Estimates, from a fitted model

# ML-estimated forbidden gap [electron-volts]
BaBiO2F: 3.43
NiSb2MoO7: 2.47
CuS0.3O0.7 [R-3m]: 1.57
CaCoO2: 2.49
P1.96As0.04TeO7: 4.80
Cs4Gd4Na2O9: 4.50
Rb2EuGeS5: 2.01
DyAl0.97In0.03O3: 7.23
Bi2Se2.81S0.19: 0.52
SrBiSe3: 0.71
NaTbSe2: 2.96
SnVS3: 0.67
Sr3Re3Si4Sb6O32: 2.58
NiS1.62Se0.38: 0.34
TiAs2Se6: 0.89
Y2Ag3I9: 3.01